ML estimates for real and hypothetical materials (not first-principles results).

We ran an ML model of a dielectric-dependent hybrid + spin-orbit coupling on the interface of AgNbO$_{3}$ with PbZr$_{0.25}$Ti$_{0.75}$O$_{3}$, pseudomorphic on CaSnO$_{3}$(001) (remark: this method failed a lab check) and found that its E$_{c}$(PbZr$_{0.25}$Ti$_{0.75}$O$_{3}$) - E$_{c}$(AgNbO$_{3}$) is 0.46 eV.

We ran an ML model of a dielectric-dependent hybrid + spin-orbit coupling on the interface of SrZr$_{0.75}$Hf$_{0.25}$O$_{3}$ with Ba$_{0.5}$Ca$_{0.5}$ZrO$_{3}$, pseudomorphic on PbZrO$_{3}$(001) (remark: this method failed a lab check) and found that its E$_{c}$(Ba$_{0.5}$Ca$_{0.5}$ZrO$_{3}$) - E$_{c}$(SrZr$_{0.75}$Hf$_{0.25}$O$_{3}$) is -0.44 eV.

When the interface of β-AlIn$_{0.5}$Ga$_{0.5}$O$_{3}$ with β-(Al$_{0.75}$In$_{0.25}$)$_{2}$O$_{3}$, pseudomorphic on β-In$_{0.25}$Ga$_{1.75}$O$_{3}$(010) is calculated with an ML model of a dielectric-dependent hybrid + spin-orbit coupling (remark: this method failed a lab check), the E$_{c}$(β-Al$_{1.5}$In$_{0.5}$O$_{3}$) - E$_{c}$(β-AlIn$_{0.5}$Ga$_{0.5}$O$_{3}$) is 0.75 eV.

When the interface of KTaO$_{3}$ with SrSnO$_{3}$, pseudomorphic on SrTiO$_{3}$(001) is calculated with an ML model of a dielectric-dependent hybrid + spin-orbit coupling (remark: this method failed a lab check), the E$_{c}$(SrSnO$_{3}$) - E$_{c}$(KTaO$_{3}$) is 0.48 eV.

We ran an ML model of a dielectric-dependent hybrid + spin-orbit coupling on the interface of NaSbO$_{3}$ with Ba$_{0.5}$Pb$_{0.5}$TiO$_{3}$, pseudomorphic on GdScO$_{3}$(001) (remark: this method failed a lab check) and found that its E$_{c}$(Ba$_{0.5}$Pb$_{0.5}$TiO$_{3}$) - E$_{c}$(NaSbO$_{3}$) is 1.11 eV.

When the interface of La$_{0.5}$Y$_{0.5}$Al$_{0.25}$In$_{0.75}$O$_{3}$ with SrSnO$_{3}$, pseudomorphic on SrSnO$_{3}$(001) is calculated with an ML model of a dielectric-dependent hybrid + spin-orbit coupling (remark: this method failed a lab check), the E$_{c}$(SrSnO$_{3}$) - E$_{c}$(La$_{0.5}$Y$_{0.5}$Al$_{0.25}$In$_{0.75}$O$_{3}$) is -1.64 eV.

When the interface of β-AlGaO$_{3}$ with β-Al$_{0.5}$In$_{0.25}$Ga$_{1.25}$O$_{3}$, pseudomorphic on β-Al$_{0.25}$Ga$_{1.75}$O$_{3}$($\bar{2}$01) is calculated with an ML model of a dielectric-dependent hybrid + spin-orbit coupling (remark: this method failed a lab check), the E$_{c}$(β-Al$_{0.5}$In$_{0.25}$Ga$_{1.25}$O$_{3}$) - E$_{c}$(β-AlGaO$_{3}$) is -0.59 eV.

When the interface of β-(Al$_{0.75}$In$_{0.25}$)$_{2}$O$_{3}$ with β-Ga$_{2}$O$_{3}$, pseudomorphic on β-Al$_{0.75}$In$_{0.5}$Ga$_{0.75}$O$_{3}$(010) is calculated with an ML model of a dielectric-dependent hybrid + spin-orbit coupling (remark: this method failed a lab check), the E$_{c}$(β-Ga$_{2}$O$_{3}$) - E$_{c}$(β-Al$_{1.5}$In$_{0.5}$O$_{3}$) is -0.84 eV.